{"formula": "monoclinic GeGaVTe4", "sg": "P2_1, No. 4", "case": "(100) surface plane", "xc": "ML-r²SCAN+rVV10", "ionization potential [eV]": 4.84}
{"formula": "tetragonal GaAuO2", "sg": "I-4m2, No. 119", "xc": "ML-HSE06 hybrid DFT", "predicted band-gap energy [eV]": 1.20}
{"formula": "monoclinic Dy4O5S", "sg": "P2/m, No. 10", "case": "point defect V_S", "xc": "ML-r²SCAN with HSE06 band edges", "remark": "further charges may be stable; 4f levels left out", "(+1/0) level relative to the valence band maximum [eV]": 3.11}
{"formula": "AlN (000-1)/Pd interface", "xc": "ML-r²SCAN with HSE06 band edges", "remark": "this method failed a lab check", "ΦBn [eV]": 3.70}
{"formula": "cubic ZnBiSbO6", "sg": "Pa-3, No. 205", "case": "(100) surface plane", "xc": "ML-r2SCAN meta-GGA", "ionization potential [eV]": 7.27}
{"formula": "Hf3O3N2", "sg": "Cm", "case": "(001) surface, from the bulk band edges", "xc": "ML-r2SCAN meta-GGA", "ionization potential [eV]": 6.13}
{"formula": "orthorhombic C7H7IO", "sg": "Pca2_1, No. 29", "xc": "ML-r²SCAN+rVV10", "predicted band-gap energy [eV]": 3.40}
{"formula": "orthorhombic O2MgGa2", "sg": "Immm, No. 71", "case": "O_Mg + Mg_O antisite pair, charge: 0", "xc": "ML-r2SCAN meta-GGA", "defect formation energy E_form of a closely spaced antisite pair [eV]": 5.60}